Properties predicted by machine learning for known or invented materials (not first-principles results)

[ML-r²SCAN+rVV10 with HSE06 band edges] AuBr(001) [P4_2/ncm] on B6O(10-11) [R-3m], coincidence cell 2: VBM of AuBr relative to B6O = 0.64 eV